Formula, Symmetry, Functional, Estimated smallest direct gap [eV]
monoclinic Na2LaNpTe4, #10, ML-r²SCAN+rVV10, 1.14
cubic ScTa3N6, #216, ML-HSE, 1.76
monoclinic Cs5NaLaGeF13, #11, ML-HSE, 7.50
orthorhombic Mg2MoO5, #62, ML-HSE, 3.76